Machine-learning estimates, not calculations

Within ML-HSE06, the nearest-neighbour configuration of the Fe interstitial and N at an interstitial site in monoclinic HfO2 (remark: shallow levels aren't counted) is found to have a transition level above valence band (+4/+3) of 1.31 eV. Within surrogate HSE06, the Ge_In-S_O pair in bixbyite In2O3 is found to have a binding energy in the neutral charge state of 0.36 eV. The first-neighbour pair formed by the Be-on-Si substitution and substitutional Te on the Si site in 3C-SiC was studied in ML-predicted HSE06, where its association energy for Be_Si(-1) + Te_Si(+2) → Be_Si–Te_Si(+1) equals 1.09 eV. Within ML-HSE06, carbon replacing an oxygen atom paired with a silicon vacancy in alpha-quartz SiO2 [P3221] is found to have a complex binding energy with E_F at the conduction band's bottom of -3.27 eV. N substituting for O as a nearest neighbour of Cu substituting for Ga in β-Ga2O3 was studied in ML-HSE06, where its energy lowering upon pairing, Cu_Ga(0) + N_O(+1) → Cu_Ga–N_O(+1) equals 1.5 eV.